1. Ni2PO5H [P-1]: ML-r²SCAN (remark: without LO-TO splitting) highest-frequency Γ mode without LO–TO splitting 3627 cm^-1
2. nickel orthosilicate spinel: ML-r²SCAN+U (remark: without LO-TO splitting) highest-frequency Γ mode without LO–TO splitting 883 cm^-1